ML-r2SCAN+rVV10 predicts that Na(100) on a Ba<sub>2</sub>ZnAs<sub>2</sub>(010) substrate (remark: this method failed a lab check) has an interfacial work of separation of 0.4 J m⁻².
ML-r2SCAN+rVV10 gives AlP(110) on a monoclinic Ga<sub>2</sub>O<sub>3</sub>(100) substrate (remark: this method failed a lab check) an interfacial work of separation of 0.8 J m⁻².
ML-r2SCAN+rVV10 gives ErAuSn(110) on a LaSb<sub>5</sub>O<sub>12</sub>(10-14) substrate (remark: this method failed a lab check) an interfacial work of separation of 2.5 J m⁻².
ML-r2SCAN+rVV10 gives Te<sub>2</sub>SO<sub>7</sub>(010) on a GeAsSe(001) substrate (remark: this method failed a lab check) an interfacial work of separation of 0.1 J m⁻².
ML-r2SCAN+rVV10 predicts that P63/mmc NbSe2(0001) on P42/nmc Zn3P2(001) (remark: this method failed a lab check) has an interfacial work of separation of 0.7 J m⁻².
ML-r2SCAN+rVV10 predicts that HfSi(001) on a Mg<sub>2</sub>V<sub>2</sub>O<sub>7</sub>(001) substrate (remark: this method failed a lab check) has an interfacial work of separation of 1.6 J m⁻².
ML-r2SCAN+rVV10 predicts that F-43m BeSe(110) on P42/mnm SnO2(110) (remark: this method failed a lab check) has an interfacial work of separation of 1.0 J m⁻².
ML-r2SCAN+rVV10 predicts that Fm-3m Ag(111) on Pmc21 AlGaN2(110) [wurtzite (10-10)], fit 3 (remark: this method failed a lab check) has an interfacial work of separation of 1.3 J m⁻².
ML-r2SCAN+rVV10 gives Co<sub>2</sub>Si(100) on a Hf(10-10) substrate (remark: this method failed a lab check) an interfacial work of separation of 5.6 J m⁻².
ML-r2SCAN+rVV10 predicts that SiO<sub>2</sub>(110) [I-42d] on an ilmenite-type CaSnO<sub>3</sub>(10-14) substrate, fit 2 (remark: this method failed a lab check) has an interfacial work of separation of 2.3 J m⁻².
ML-r2SCAN+rVV10 predicts that Sb<sub>2</sub>Te<sub>2</sub>Se(0001) on a SnS(100) substrate (remark: this method failed a lab check) has an interfacial work of separation of 0.3 J m⁻².
ML-r2SCAN+rVV10 gives CuTe(001) on a rhombohedral MoS<sub>2</sub>(0001) substrate (remark: this method failed a lab check) an interfacial work of separation of 0.3 J m⁻².
ML-r2SCAN+rVV10 predicts that CdP<sub>2</sub>(100) on an Y<sub>2</sub>O<sub>3</sub>(110) substrate (remark: this method failed a lab check) has an interfacial work of separation of 0.9 J m⁻².
ML-r2SCAN+rVV10 predicts that cubic ZrO<sub>2</sub>(110) on an Ag<sub>3</sub>Sn(021) substrate (remark: this method failed a lab check) has an interfacial work of separation of 1.0 J m⁻².
ML-r2SCAN+rVV10 predicts that Cmcm TiSi2(010) on Pna21 BiInO3(100) (remark: this method failed a lab check) has an interfacial work of separation of 2.5 J m⁻².
ML-r2SCAN+rVV10 gives LiCl(100) on a Si<sub>3</sub>Ge(110) [diamond structure (100)] substrate (remark: this method failed a lab check) an interfacial work of separation of 0.3 J m⁻².
ML-r2SCAN+rVV10 gives KCl(100) on an InGaP<sub>2</sub>(100) [zincblende (110)] substrate, fit 3 (remark: this method failed a lab check) an interfacial work of separation of 0.3 J m⁻².
ML-r2SCAN+rVV10 gives ZrN(100) on a MgF<sub>2</sub>(110) substrate (remark: this method failed a lab check) an interfacial work of separation of 0.8 J m⁻².
ML-r2SCAN+rVV10 predicts that I4/mcm Ta2Ni(110) on P3121 GeO2(10-10) (remark: this method failed a lab check) has an interfacial work of separation of 4.4 J m⁻².
ML-r2SCAN+rVV10 predicts that Ta(110) on a cubic TaN(100) substrate (remark: this method failed a lab check) has an interfacial work of separation of 3.9 J m⁻².
ML-r2SCAN+rVV10 gives Zr<sub>3</sub>O(0001) on a trigonal SiO<sub>2</sub>(01-11) substrate, fit 2 (remark: this method failed a lab check) an interfacial work of separation of 2.9 J m⁻².
ML-r2SCAN+rVV10 predicts that Ti<sub>2</sub>AlN(0001) on a ScN(100) substrate (remark: this method failed a lab check) has an interfacial work of separation of 2.7 J m⁻².
ML-r2SCAN+rVV10 predicts that BaNbO<sub>3</sub>(100) on a SnO<sub>2</sub>(110) substrate (remark: this method failed a lab check) has an interfacial work of separation of 2.2 J m⁻².
ML-r2SCAN+rVV10 predicts that HfGe<sub>2</sub>(010) on a LaZn<sub>5</sub>(10-10) substrate, fit 3 (remark: this method failed a lab check) has an interfacial work of separation of 2.7 J m⁻².